Values estimated by a neural network for possibly hypothetical materials (not calculations)

Mn3MoW3 (Cmcm) by ML-DFT (r2SCAN) -> ρ(300 K) 47 micro-ohm cm
Gd3In5O12 (P-3m1), In migration by the vacancy mechanism, charge: 3, path: the easiest by ML-r2SCAN on a learned potential's paths -> activation energy for migration 1.7 eV
a-Ge14Se52S34 (at.%) by ML-r2SCAN+rVV10 (remark: a learned potential made the glass) -> formation energy 0.0 eV per atom
CaSnS3 (Pnma), (101) surface by ML-r2SCAN+rVV10 -> surface energy γ 0.6 J/m2